Estimates from a network trained on simulations for real and hypothetical materials (not calculations)

At the ML-r2SCAN+rVV10 level, Zr25Ba7.1Hf3.6O64.3 glass (remark: a learned potential made the glass) shows an E of 104 GPa.
According to ML-r2SCAN+rVV10, Zn19.1Si11.2In11.2O58.4 glass (remark: a learned potential made the glass) has an E of 89 GPa.
According to ML-r2SCAN+rVV10, amorphous As56Ge8Se36 (remark: a learned potential made the glass) has an E of 20 GPa.
According to ML-r2SCAN+rVV10, Te23.6Al11.6O64.7 glass (remark: a learned potential made the glass) has an E of 54 GPa.
According to ML-r2SCAN+rVV10, amorphous Fe oxynitride with 17% N (remark: a learned potential made the glass) has an E of 108 GPa.
At the ML-r2SCAN+rVV10 level, Ti17.2Zr10.3La6.9O65.5 glass (remark: a learned potential made the glass) shows an E of 116 GPa.
At the ML-DFT (r2SCAN) level, amorphous Ti53Zr25Al22 (remark: a learned potential made the glass; the modulus is about 15% above a fully relaxed glass's) shows an E of 97 GPa.
According to ML-r2SCAN+rVV10, silicon-arsenic-selenium glass (30 at.% Si, 46 at.% As and 24 at.% Se) (remark: a learned potential made the glass) has an E of 29 GPa.